# Values estimated by a neural network for materials that may not exist

| Compound | Space group | Theory | Result |
|---|---|---|---|
| Fr2SiF6 | #225 | ML-HSE06 | ion-clamped dielectric constant 2.0 |
| Ge4TeS3 | #160 | ML-r2SCAN | electronic dielectric permittivity ε_el (r2SCAN meta-GGA) 20 |
| Ca3NCl3 | #221 | ML-r2SCAN and r2SCAN+rVV10 | ion-clamped dielectric constant 3.5 |
| Ca2TiCr5P8O32 | #4 | ML-r2SCAN+U and HSE06 | ion-clamped dielectric constant 3.1 |
| AuTaO4 | #11 | ML-r2SCAN | ion-clamped dielectric constant 5.8 |
| Y6TeO12 | #148 | ML-HSE06 | ion-clamped dielectric constant 3.7 |
| Li2SO4 | R-3 | ML-r2SCAN | ion-clamped dielectric constant 2.2 |
| BaMnV2In2CoO12 | #146 | ML-r2SCAN+U and HSE06 | ion-clamped dielectric constant 5.0 |
| Cr2SnSeO8 | #65 | ML-r2SCAN+U and HSE06 | ion-clamped dielectric constant 4.7 |
| NaSiS4 | #199 | ML-HSE06+D3 | ion-clamped dielectric constant 4.1 |
| CsKBa2S6 | P-1 | ML-HSE06 | ion-clamped dielectric constant 3.8 |
| Cs3MoO3(PO4) | #12 | ML-HSE06 | ion-clamped dielectric constant 2.6 |
| AgZnHf2F11 | #12 | ML-HSE06 | ion-clamped dielectric constant 2.2 |
| In2CoF6 | P-1 | ML-r2SCAN+U and HSE06 | ion-clamped dielectric constant 3.0 |
| Li2ThMoO6 | #36 | ML-r2SCAN | electronic dielectric permittivity ε_el (r2SCAN meta-GGA) 3.7 |
| Nb7Hf4ReO32 | #1 | ML-r2SCAN | electronic dielectric permittivity ε_el (r2SCAN meta-GGA) 4.4 |
| GaNb3(PO4)6 | R3 | ML-r2SCAN | ion-clamped dielectric constant 3.2 |
| Ga2SiS5 | #166 | ML-HSE06 | ion-clamped dielectric constant 6.3 |
| Zr3Bi2Sb2Pd3 | P42/nmc | ML-HSE06 | ion-clamped dielectric constant 20 |
| Sr3In3TaSi2O14 | #150 | ML-r2SCAN | ion-clamped dielectric constant 3.4 |
| LiIn3AgTe4S | #5 | ML-r2SCANh | ion-clamped dielectric constant 7.2 |
| Mg4Al2Te7 | #2 | ML-HSE06 | ion-clamped dielectric constant 5.7 |
| Si3PbO8 | #65 | ML-r2SCAN | electronic dielectric permittivity ε_el (r2SCAN meta-GGA) 4.2 |
| Sr2CaP4 | #43 | ML-r2SCAN | ion-clamped dielectric constant 8 |
| K2Mg2Si2O7 | #162 | ML-HSE06 | ion-clamped dielectric constant 2.7 |
| LiSbO3 | #148 | ML-r2SCANh | ion-clamped dielectric constant 3.2 |
| CsKSb | #166 | ML-r2SCAN | electronic dielectric permittivity ε_el (r2SCAN meta-GGA) 6.3 |
| ZrZnIn4Au2N8 | #7 | ML-r2SCANh | ion-clamped dielectric constant 7.4 |
| RhBS3 | #167 | ML-r2SCAN | ion-clamped dielectric constant 12 |
| YScAlN3 | #40 | ML-r2SCAN and HSE06 | ion-clamped dielectric constant 6.1 |
| Sr2Sc2Se5 | #2 | ML-r2SCAN | electronic dielectric permittivity ε_el (r2SCAN meta-GGA) 6.3 |
| Zn4BeO5 | Imm2 | ML-r2SCAN | ion-clamped dielectric constant 4.0 |